Estimates from a network trained on simulations for known or invented materials (not first-principles results)

According to ML-r2SCAN with HSE06 band edges, HfN on Ge(111) (remark: this method failed a lab check) has an electron barrier of 0.62 eV.